Estimates, from a fitted model

# ML-estimated volume per atom [Å³ per atom]; ML-estimated T_m [K]
Cd2Ba2P3: 27.1, 1430
CuH4F2SN2 (P-1, #2): 10.29, 438
Sr3GeO5: 15.14, 2109
Li3LaP2: 17.86, 1571
VH: 7.85, 1498
Nd2CsCl5: 30.4, 999
ZnC4In4Ag2O8Cl12: 22.1, 622
In2Ce3N4: 16.96, 1844
YCuSi2: 17.09, 1496
Ru4AgO4BH8S2: 10.84, 857
InH2C6S4Br4N2: 20.2, 504
CsBrCl2: 34.7, 446
Cu0.3Cd0.7Br: 27.9, 697
Rb5CuAs2: 36.4, 924
TbSn0.63Ge1.37: 22.3, 1393
ScPC4O10: 15.43, 883
MgCsSiO3F (P-62m, #189): 15.15, 1501
SrGeAs2O8: 13.09, 1365
Sc2Dy: 27.1, 1622
C6.72Sn0.28H4O: 10.86, 542
Ba0.75Sr0.25Pd2: 21.1, 1508
CdLaKTe3: 36.1, 1216
BeTl4Te2Cl14: 28.9, 609
YbSb2I4H15C5: 16.69, 492